# Learned estimates of DFT results for real and hypothetical materials

[ML-r2SCAN meta-GGA] Ca3TaAs3O in Pnma, (103) facet: valence band maximum below the vacuum level = 4.09 eV
[ML-r²SCAN+rVV10 with HSE06 band edges] Ta2B(001) (I4/mcm) deposited on ZnS(110) (F-43m) (remark: this method failed a lab check): n-type Schottky barrier height = 0.85 eV
[ML-HSE06+SOC] InSb0.25As0.75/Al0.8125In0.1875Sb, coherently strained to (110)-oriented GaAs (remark: this method failed a lab check): barrier height for holes going from the first layer to the second layer = -0.12 eV
[ML-r2SCAN meta-GGA] Al2Si2O7 in P21/c (remark: without LO-TO splitting): ω_max(Γ) = 1200 cm^-1
[ML-HSE06 hybrid DFT] Sr2MgCdIr2O9 in P63/mmc: predicted energy band gap = 0.42 eV
[ML-r²SCAN with HSE06 band edges] GdSi on AlN(0001) (remark: this method failed a lab check; 4f levels left out): n-type Schottky barrier height = 1.94 eV
[an ML model of the study of adsorption in HSE06+D4 (starting from r²SCAN+rVV10's structures)] Ba2Be2PoO6 in C2/m, (001) facet: energy of adsorption of sulfur from D4-corrected HSE06 = 0.32 eV
[ML-r2SCAN meta-GGA] CaAgNb2Al2 in P-3m1: predicted energy band gap = 0.00 eV
[ML-HSE06+SOC] Al0.9375Ga0.0625As0.9375P0.0625/AlAs, coherently strained to (001)-oriented In0.1875Ga0.8125As (remark: this method failed a lab check): barrier height for electrons going from the first layer to the second layer = 0.00 eV
[ML-r2SCAN meta-GGA] NaMgSb in Pbca, (101) facet: surface energy = 0.45 J/m²
[ML-HSE06+SOC] Al0.5Ga0.5P/Al0.125Ga0.875As0.8125Sb0.1875 on GaAs0.25P0.75(110) (remark: this method failed a lab check): barrier height for electrons going from the first layer to the second layer = -0.05 eV
[ML-HSE06 hybrid DFT] C11H14N2OS in P-1: ε_s = 3.98
[ML-r²SCAN+rVV10 with HSE06 band edges] P63/mmc GaSe(0001) on Pn-3m Cu2O(110): barrier height for holes going from the film to the substrate = -0.80 eV
[ML-r2SCAN meta-GGA] BaHfSc3Bi5 in Cmcm, (021) surface: work function φ = 3.81 eV
[ML-r2SCAN meta-GGA] PrNi2As2 in I4/mmm, (105) surface: work function φ = 3.50 eV
[ML-r2SCAN meta-GGA] Sc4Ir2SI in R-3m: modulus of rigidity (G) = 35.0 GPa
[ML-r2SCAN meta-GGA] V2Ca in I4/mmm, (110) surface: surface energy = 1.06 J/m²
[ML-HSE06 hybrid DFT] MgGaZrN3 in R3m: high-frequency dielectric constant ε_∞ = 6.09
[ML-r²SCAN and r²SCAN+rVV10] Si2O3 in R-3: ε_s = 5.40
[ML-r²SCAN+rVV10] NiAl(110)/CuAlO2(01−12) (remark: this method failed a lab check): separation work = 1.16 J/m²
[ML-r2SCAN meta-GGA] Li6Sr2In in P-3m1: predicted energy band gap = 0.00 eV
[ML-r2SCAN meta-GGA] NiRhPd4 in P4/mbm: plasma frequency = 5.72 eV
[ML-r²SCAN+rVV10] CaPtSe2 in Cmcm: hole eff. mass = 0.79 m₀
[ML-r²SCAN+rVV10] glassy SrCaON (47.1 at.% Sr, 9.6 at.% Ca, 16.5 at.% O and 26.8 at.% N) (remark: a learned potential made the glass): density (d) = 3.88 g/cc
[ML-r2SCAN meta-GGA] HfMnZn2 in R3m: formation energy from the elements = -0.18 eV per atom
[ML-HSE06 hybrid DFT] CdBe3Se4 in P-43m, Se on Cd's site (remark: further charges may be stable): (+1/0) CTL above the VBM = 0.89 eV
[ML-HSE06 hybrid DFT] Ag2HgF4 in I-4: high-frequency dielectric constant ε_∞ = 3.29
[ML-r²SCAN+rVV10 with HSE06 band edges] P63/mcm Hf5Si3(10-10) on P-31m BaSb2O6(11-20) (remark: this method failed a lab check): n-type Schottky barrier height = 0.48 eV
[ML-HSE06 hybrid DFT] HfCa11Sb6 in P4/nmm: predicted energy band gap = 0.00 eV
[ML-r2SCAN meta-GGA] ReB2/Ge(001) Schottky contact: interface energy E_int = 2.70 J/m²
[ML-r2SCAN meta-GGA] TiCuGe in Pnma, v_Cu[0] defect, Cu-rich: defect formation enthalpy ΔH_f = 0.78 eV
[ML-r2SCAN meta-GGA] PdPtAl in P31: modulus of rigidity (G) = 61 GPa